Machine-learning estimates, not calculations

We ran ML-r2SCAN+rVV10 on TaSe3(001) [P2_1/m]/NdZn(110) [Pm-3m] and found that its work of separation per unit area is 1.91 J/m².

When LaSe(100) [Fm-3m]/CuBSe2(101) [I-42d] is calculated with ML-r2SCAN+rVV10 (remark: this method failed a lab check: work of separation), the work of separation per unit area is 1.13 J/m².

When Mo5Si3(101) [I4/mcm]/KAuO2(011) [Pmmm] is calculated with ML-r2SCAN+rVV10 (remark: this method failed a lab check: work of separation), the work of separation per unit area is 2.79 J/m².

We ran ML-r2SCAN+rVV10 on Ba(110) on Sn-ended SrSnO3(010) (orthorhombic perovskite structure) (remark: this method failed a lab check: a work of adhesion's change between two substrates) and found that its interface separation energy is 2.82 J/m².

We ran ML-r2SCAN+rVV10 on TaS2(0001) [P6_3/mmc]/YCuS2(001) [Pnma] (remark: this method failed a lab check: work of separation) and found that its work of separation per unit area is 0.33 J/m².

When Pt3Si(11-1) [C2/m]/YGe3(010) [Cmcm] is calculated with ML-r2SCAN+rVV10, the work of separation per unit area is 3.24 J/m².

When Nb2C(100) [Pnma]/TiB2(10-11) [P6/mmm] is calculated with ML-r2SCAN+rVV10, the work of separation per unit area is 3.43 J/m².

We ran ML-r2SCAN+rVV10 on Co(10-10) [P6_3/mmc]/Ba2PdF6(100) [Cmce] (remark: this method failed a lab check: work of separation) and found that its work of separation per unit area is 0.91 J/m².